Estimates, from a fitted model

# ML-estimated S-wave velocity [m/s]; ML-estimated compression modulus [GPa]; ML-estimated average atomic volume [Å³]
Ca3Al2Si3Hf0.6Zr11.4 = 3200, 90, 22
Mo0.4V0.6 = 2800, 213, 14.4
Cd2La2O5 = 2500, 113, 15.6
Si0.76Ge0.24 = 4300, 91, 21
Li4BaS4 = 2900, 36.8, 19.7
HfMnSb = 2300, 99, 19.4
Ba(RbO)2 = 1800, 33.5, 24
CdMgSn2P4 = 2600, 64, 25
HgNbNi2Sb2 = 2400, 112, 19.0
P6_3/mmc CaO6 = 2400, 23.7, 14.2
YbSnPd = 1900, 90, 22
K3(Ag4Se3)2 = 1500, 34.9, 24
Y3Er5O12 = 3200, 149, 14.7
Hf0.03Zr0.97B2 = 6118, 240, 10.2
SrCuAl = 2400, 51, 24
CsTl2I3 = 1000, 12.3, 43